# Surrogate-model predictions

formula; functional; remark; result
orthorhombic Ag₅SbS₄(010) on a trigonal SiO₂(01-11) substrate; ML-r2SCAN+rVV10 with HSE06 band edges; -; valence band offset of Ag₅SbS₄ with respect to SiO₂ 3.38 eV
R-3m RbSmSe2(10-14) on P212121 Ag2SiO3(011); ML-r2SCAN+rVV10 with HSE06 band edges; 4f levels left out; valence band offset of RbSmSe₂ with respect to Ag₂SiO₃ 0.75 eV
TiO₂(100) [P4₂/mnm] on a cubic Ge(110) substrate; ML-r2SCAN+rVV10 with HSE06 band edges; -; valence band offset of TiO₂ with respect to Ge -2.99 eV
P-43m Cu3VS4(110) on Pn-3m Cu2O(110), fit 3; ML-r2SCAN+rVV10 with HSE06 band edges; -; valence band offset of Cu₃VS₄ with respect to Cu₂O -0.33 eV
rhombohedral CaCN₂(11-20) on a monoclinic Ga₂S₃(010) substrate; ML-r2SCAN+rVV10 with HSE06 band edges; -; valence band offset of CaCN₂ with respect to Ga₂S₃ -0.42 eV
P-4m2 AlGaAs2(112) [zincblende (110)] on Pm-3m K3AuO(100), fit 2; ML-r2SCAN+rVV10 with HSE06 band edges; -; valence band offset of AlGaAs₂ with respect to K₃AuO -0.61 eV
rhombohedral Sr₃P₂O₈(0001) on a tetragonal NiSi₃P₄(101) substrate; ML-r2SCAN+rVV10 with HSE06 band edges; -; valence band offset of Sr₃P₂O₈ with respect to NiSi₃P₄ -0.82 eV
I-42d AgGaTe2(103) on P63mc ZnO(10-10); ML-r2SCAN+rVV10 with HSE06 band edges; -; valence band offset of AgGaTe₂ with respect to ZnO 1.96 eV
Fm-3m PbS(100) on Fd-3m C(110); ML-r2SCAN+rVV10 with HSE06 band edges; -; valence band offset of PbS with respect to C 1.40 eV
cubic ZnSe(110) on an orthorhombic Rh₂S₃(001) substrate; ML-r2SCAN+rVV10 with HSE06 band edges; -; valence band offset of ZnSe with respect to Rh₂S₃ -0.36 eV
rhombohedral CsGeI₃(11-20) on a tetragonal ZnGeP₂(110) substrate; ML-r2SCAN+rVV10 with HSE06 band edges; -; valence band offset of CsGeI₃ with respect to ZnGeP₂ 0.20 eV
cubic CaS(100) on a tetragonal CaCrO₄(110) substrate, fit 2; ML-r2SCAN+rVV10 with HSE06 band edges; -; valence band offset of CaS with respect to CaCrO₄ 2.85 eV
tetragonal Ba₄Sb₂O(001) on a rhombohedral B(01-12) substrate; ML-r2SCAN+rVV10 with HSE06 band edges; -; valence band offset of Ba₄Sb₂O with respect to B -0.06 eV
orthorhombic PtGeSe(010) on a tetragonal Ba₃TiS₅(001) substrate; ML-r2SCAN+rVV10 with HSE06 band edges; -; valence band offset of PtGeSe with respect to Ba₃TiS₅ 0.14 eV
orthorhombic In₄Te₃(100) on an orthorhombic Ag₂GeS₃(100) substrate; ML-r2SCAN+rVV10 with HSE06 band edges; -; valence band offset of In₄Te₃ with respect to Ag₂GeS₃ 1.21 eV
orthorhombic LiC(101) on a cubic GaAs(110) substrate, fit 3; ML-r2SCAN+rVV10 with HSE06 band edges; -; valence band offset of LiC with respect to GaAs -2.91 eV
cubic NaCl(100) on a trigonal La₂O₂S(0001) substrate; ML-r2SCAN+rVV10 with HSE06 band edges; -; valence band offset of NaCl with respect to La₂O₂S -1.89 eV
cubic DyNiSb(100) on a cubic GaAs(100) substrate; ML-r2SCAN+rVV10 with HSE06 band edges; 4f levels left out; valence band offset of DyNiSb with respect to GaAs 0.37 eV
rhombohedral Ca₂AsI(10-14) on an orthorhombic Ca₂Ge(100) substrate; ML-r2SCAN+rVV10 with HSE06 band edges; -; valence band offset of Ca₂AsI with respect to Ca₂Ge -1.34 eV
rhombohedral AgScO₂(0001) on an orthorhombic AgCu₂PS₄(010) substrate; ML-r2SCAN+rVV10 with HSE06 band edges; -; valence band offset of AgScO₂ with respect to AgCu₂PS₄ 0.83 eV
hexagonal PbI₂(0001) [4H polytype] on an orthorhombic Bi₂TeO₆(010) substrate; ML-r2SCAN+rVV10 with HSE06 band edges; -; valence band offset of PbI₂ with respect to Bi₂TeO₆ 1.06 eV
cubic KMgH₃(110) on a cubic KMnF₃(100) substrate; ML-r2SCAN+rVV10 with HSE06 band edges; -; valence band offset of KMgH₃ with respect to KMnF₃ 0.69 eV
cubic Ge(110) on an orthorhombic GdScO₃(100) substrate; ML-r2SCAN+rVV10 with HSE06 band edges; 4f levels left out; valence band offset of Ge with respect to GdScO₃ 3.83 eV
cubic MgSc₂S₄(100) on a cubic CaO(100) substrate; ML-r2SCAN+rVV10 with HSE06 band edges; -; valence band offset of MgSc₂S₄ with respect to CaO -0.36 eV